Neural-network predictions for possibly hypothetical materials (not first-principles results):

With ML-HSE06 hybrid DFT, we obtain for orthorhombic Rb₂CuAs(190) (space group Cmcm) (from the bulk band edges) a VBM depth below vacuum of 2.4 eV. Calculations on orthorhombic OsGaAl(010) (space group Fdd2) (from the bulk band edges) with ML-HSE06 hybrid DFT yield a VBM depth below vacuum of 4.6 eV. Calculations on the (102) surface of C14H14INO (space group P21) (from the bulk band edges) with ML-HSE06 hybrid DFT yield a VBM depth below vacuum of 5.9 eV. With ML-HSE06 hybrid DFT, we obtain for monoclinic Lu₂SiS₅(101̄) (space group P2₁/c) (from the bulk band edges) a VBM depth below vacuum of 6.8 eV. With ML-HSE06 hybrid DFT, we obtain for triclinic C₁₂H₁₀O₂(11̄0) (space group P1̄) (from the bulk band edges) a VBM depth below vacuum of 5.9 eV. Calculations on double perovskite Ba₂MgMoO₆(100) (from the bulk band edges) with ML-r2SCAN meta-GGA yield a VBM depth below vacuum of 4.2 eV. Calculations on hexagonal Ra₃NiSb₂O₉(101̄0) (space group P6₃/mmc) (from the bulk band edges) with ML-HSE06 hybrid DFT yield a VBM depth below vacuum of 5.6 eV. Calculations on rhombohedral ordered Sr₀.₂₅Ca₀.₇₅Se(101̄4) (space group R3̄m) (from the bulk band edges) with ML-r2SCAN+rVV10 yield a VBM depth below vacuum of 4.8 eV. With ML-HSE06 hybrid DFT, we obtain for the (11-20) surface of SrHfSi3O9 (space group P-6c2) (from the bulk band edges) a VBM depth below vacuum of 9.0 eV. With ML-r2SCAN meta-GGA, we obtain for cubic GaW₄Te₈(100) (space group F4̄3m) (from the bulk band edges) a VBM depth below vacuum of 4.8 eV. With ML-r2SCAN+U, we obtain for triclinic BiMn₂SnO₆(110) (space group P1) (from the bulk band edges) a VBM depth below vacuum of 4.9 eV. With ML-HSE06 hybrid DFT, we obtain for triclinic C₂₆H₃₈Ge₂N₄(001) (space group P1̄) (from the bulk band edges) a VBM depth below vacuum of 4.8 eV. Calculations on orthorhombic Ca₃PN(101) (space group Pnma) (from the bulk band edges) with ML-HSE06 hybrid DFT yield a VBM depth below vacuum of 2.6 eV. Calculations on trigonal Be₄AlC₂N(101̄2) (space group P3m1) (from the bulk band edges) with ML-r2SCAN meta-GGA yield a VBM depth below vacuum of 4.2 eV. Calculations on cubic La₃Fe₃Rh₁₄O₃₀(211) (space group I4̄3m) (from the bulk band edges) with ML-HSE06 hybrid DFT yield a VBM depth below vacuum of 5.7 eV. With ML-HSE06 hybrid DFT, we obtain for monoclinic BaWO₃F₂(121̄) (space group P2₁/c) (from the bulk band edges) a VBM depth below vacuum of 8.7 eV. With ML-HSE06 hybrid DFT, we obtain for trigonal LiZnFeF₆(101̄0) (space group P321) (from the bulk band edges) a VBM depth below vacuum of 10.3 eV. Calculations on triclinic AgB₂U₄O₁₆(100) (space group P1̄) (from the bulk band edges) with ML-r2SCAN meta-GGA yield a VBM depth below vacuum of 7.3 eV. With ML-r2SCAN meta-GGA, we obtain for monoclinic Na₃Bi₃Te₂S₄(101̄) (space group P2₁/c) (from the bulk band edges) a VBM depth below vacuum of 4.9 eV. With ML-HSE06 hybrid DFT, we obtain for rhombohedral CaPtO₃(011̄2) (space group R3̄c) (from the bulk band edges) a VBM depth below vacuum of 5.6 eV. With ML-r2SCAN meta-GGA, we obtain for monoclinic Pb₂As₂O₇(001) (space group C2) (from the bulk band edges) a VBM depth below vacuum of 5.9 eV. Calculations on the (100) surface of K4MnNi2As12Pb2O26 (space group Fm-3) (from the bulk band edges) with ML-r2SCAN+U yield a VBM depth below vacuum of 4.8 eV. Calculations on orthorhombic CaCdSe₂(100) (space group Pmn2₁) (from the bulk band edges) with ML-r2SCAN meta-GGA yield a VBM depth below vacuum of 5.7 eV. Calculations on the (010) surface of Sm2(GeN2)3 (space group C2/m) (from the bulk band edges) with ML-HSE06 hybrid DFT (remark: 4f levels left out) yield a VBM depth below vacuum of 4.9 eV.